Formula & Symmetry & System & Theory & Remark & Result \\
\hline
Sr$_x$Ca$_{1-x}$SnO$_3$ (x = 0.5)/SrHfO$_3$ interface grown on PbSnO$_3$(001) & - & - & an ML model of a dielectric-dependent hybrid + SOC & this method failed a lab check & VBO (first layer relative to the second layer) -0.18 eV \\
FeTiN$_2$ & R$\bar{3}$m & (10$\bar{1}$7) slab & ML-r2SCAN & - & electron work function 3.74 eV \\
RbKTl$_2$Te$_2$ & P$\bar{3}$m1 & - & ML-r²SCAN+rVV10 & - & effective mass of electrons 0.40 mₑ \\
TiSnO$_4$ & Cmmm & (100) slab, from the bulk band edges & ML-HSE06 & - & valence band maximum below the vacuum level 8.73 eV \\
Hf$_5$ZrSNb$_4$ & P1 & - & ML-r2SCAN & - & estimated bandgap energy 0.00 eV \\
1L GaSe/Ru(10$\bar{1}$0) interface & - & - & ML-r²SCAN+rVV10 & - & work of separation without relaxation 1.25 J/m2 \\
AgBCr4S8 & F-43m & - & ML-r²SCAN and HSE06 & - & total (electronic + ionic) dielectric constant 10.5 \\
Ca$_5$Y$_{10}$Mg$_3$Zr$_{20}$Co$_2$ & Amm2 & - & ML-r2SCAN & - & G 29.8 GPa \\
SrCu$_2$GeS$_4$ & P3$_1$21 & neutral S vacancy (V$_\text{S}$), S-rich & ML-r²SCAN+rVV10 & - & defect formation energy 2.10 eV \\
Ag$_2$CaF$_4$ & Pbam & - & ML-HSE06 & - & estimated bandgap energy 3.22 eV \\
Al$_2$O$_3$–HfY interface & - & - & ML-r2SCAN & a learned potential made the glass & ideal work of separation with unrelaxed surfaces 3.72 J/m2 \\
Sr$_3$CaTi$_4$O$_{12}$ & Pm & - & ML-r2SCAN & without LO-TO splitting & top zone-centre optical mode 830 1/cm \\